Estimates for ideal, clean interfaces

Compound & Functional & Remark & Work of separation [J/m²] \\
\hline
hexagonal Ta$_2$AlC(0001) on a cubic LaS(100) substrate & surrogate r2SCAN+rVV10 & - & 2.15 \\
Pnma YScO3(001) on I41/amd HfSiO4(101) & surrogate r2SCAN+rVV10 & - & 1.87 \\
rhombohedral PdCoO$_2$(01$\bar{1}$5) on a hexagonal MnTe(0001) substrate & surrogate r2SCAN+rVV10 & this method failed a lab check: work of separation & 1.47 \\
cubic Ni$_3$Si(111) on a cubic Fe(111) substrate & surrogate r2SCAN+rVV10 & - & 4.01 \\
rhombohedral LaCuO$_3$(01$\bar{1}$2) on a monoclinic AlNbO$_4$(20$\bar{1}$) substrate & surrogate r2SCAN+rVV10 & this method failed a lab check: work of separation & 1.16 \\
tetragonal Zr$_3$Si(100) on a tetragonal Bi$_2$OS$_2$(001) substrate & surrogate r2SCAN+rVV10 & this method failed a lab check: work of separation & 2.95 \\
Ce(111)–PtCoO$_2$(01$\bar{1}$2) interface & surrogate r2SCAN+rVV10 & this method has passed no lab check, and failed one on pairs that react & 3.58 \\
hexagonal YCuO$_2$(11$\bar{2}$2) on a tetragonal AgIn$_5$Se$_8$(001) substrate & surrogate r2SCAN+rVV10 & - & 0.63 \\
tetragonal W$_5$Si$_3$(110) on a hexagonal La(0001) substrate & surrogate r2SCAN+rVV10 & - & 3.01 \\
Ti(0001)–TiN(001) interface & surrogate r2SCAN+rVV10 & this method has passed no lab check, and failed one on pairs that react & 3.16 \\
tetragonal TiGa$_3$(101) on a cubic NaI(100) substrate & surrogate r2SCAN+rVV10 & this method failed a lab check: work of separation & 0.36 \\
cubic TiRu(100) on a cubic LaN(100) substrate & surrogate r2SCAN+rVV10 & this method failed a lab check: work of separation & 2.31 \\
tetragonal TaTe$_4$(110) on a tetragonal Ta$_3$B$_2$(100) substrate & surrogate r2SCAN+rVV10 & - & 2.63 \\
trigonal CaMg$_2$N$_2$(0001) on an orthorhombic SrGa$_2$Te$_4$(010) substrate & surrogate r2SCAN+rVV10 & - & 0.62 \\
cubic RbCaF$_3$(110) on a tetragonal Cs$_2$HgO$_2$(001) substrate & surrogate r2SCAN+rVV10 & - & 0.22 \\
hexagonal LiNbO$_2$(0001) on a cubic Rb$_2$Se(111) substrate & surrogate r2SCAN+rVV10 & - & 0.88 \\
P4/mmm FeNi(001) on R-3 BiI3(01-12) & surrogate r2SCAN+rVV10 & this method failed a lab check: work of separation & 1.46 \\
cubic BaS(100) on a cubic FeSi(100) substrate & surrogate r2SCAN+rVV10 & - & 1.62 \\
cubic MgPd(111) on a hexagonal ThIr$_5$(0001) substrate & surrogate r2SCAN+rVV10 & - & 3.7 \\
Pnma HfSi(210) on P-6m2 MoP(10-10) & surrogate r2SCAN+rVV10 & - & 2.45 \\
cubic MgAu(110) on a tetragonal YSi$_2$(103) substrate & surrogate r2SCAN+rVV10 & - & 1.57 \\
Pm-3m ZrRh3(110) on Fm-3m Ni(110) & surrogate r2SCAN+rVV10 & - & 3.87 \\
cubic SrTl(100) on a cubic CoGa(110) substrate & surrogate r2SCAN+rVV10 & - & 2.06 \\
tetragonal TiAl(110) on a cubic CoCr$_2$O$_4$(100) substrate & surrogate r2SCAN+rVV10 & this method failed a lab check: work of separation & 3.61 \\
orthorhombic Pt$_2$Ge$_3$(100) on an orthorhombic AuSn$_4$(001) substrate & surrogate r2SCAN+rVV10 & - & 2 \\
rhombohedral MoB$_2$(10$\bar{1}$1) on a hexagonal TaB$_2$(10$\bar{1}$1) substrate & surrogate r2SCAN+rVV10 & - & 4 \\
La(001)–quartz-type GeO$_2$(0001) interface & surrogate r2SCAN+rVV10 & this method failed a lab check: a work of adhesion's change between two substrates & 2.23 \\
Na(110) on WO2(111) (tugarinovite structure) & surrogate r2SCAN+rVV10 & this method has passed no lab check, and failed one on pairs that react & 1.07 \\
tetragonal TiH$_2$(101) on an orthorhombic TaB(010) substrate & surrogate r2SCAN+rVV10 & - & 3.71 \\
trigonal SrMg$_2$Sb$_2$(0001) on a rhombohedral MoS$_2$(0001) substrate & surrogate r2SCAN+rVV10 & - & 0.39 \\
Fm-3m Pt(110) on P63/mmc RhTe(10-11) & surrogate r2SCAN+rVV10 & - & 2.98 \\
orthorhombic AgCu$_2$PS$_4$(010) on a trigonal CaZn$_2$P$_2$(10$\bar{1}$1) substrate & surrogate r2SCAN+rVV10 & - & 0.48 \\